Machine-learning estimates, not calculations

Q: What does estimated HSE06 give for the nearest-neighbour configuration of the Lu_Si substitutional defect and Sr on the Si sublattice in 4H-SiC (P63mc)?
A: The binding energy for Lu_Si(0) + Sr_Si(0) → Lu_Si–Sr_Si(0) is 0.73 eV.

Q: What does ML-r2SCAN give for interstitial W diffusion in MoS2 (P63/mmc) (bulk 2H, charge 0)?
A: The diffusion barrier is 1.4 eV.

Q: What does estimated HSE06 give for tin on the hafnium site beside a N_O substitution in monoclinic HfO2 (remark: shallow levels aren't counted)?
A: The +5/+4 ionization level above the VBM is 0.57 eV.

Task: estimate the ML-HSE06 result for the S_O-Sr_Zr pair in monoclinic ZrO2.
Answer: energy lowering upon pairing, S_O(0) + Sr_Zr(-2) → S_O–Sr_Zr(-2) 0.43 eV

Task: estimate the estimated HSE06 result for the nearest-neighbour configuration of the Ti_Zr substitutional defect and C occupying one Zr site in HfZrO4 (Pc) (an ordered alloy) (remark: shallow levels aren't counted).
Answer: transition level for +3/+2 relative to the VBM 0.59 eV

Task: estimate the ML-estimated r2SCAN result for diffusing Sb interstitials carrying total charge -1 in silicon.
Answer: migration barrier 0.81 eV

Q: What does ML-HSE06 give for Mn on the Al site next to an extra, interstitial K atom in 2H-AlN (remark: shallow levels aren't counted)?
A: The position of the +2/+1 level above the VBM is 0.73 eV.

Q: What does ML-estimated HSE06 give for Si at a Zn site beside a Ba_Ga substitution in InGaZnO4 (P2/m) (an ordered alloy)?
A: The binding energy (positive if they attract) (between neutral defects) is 2.79 eV.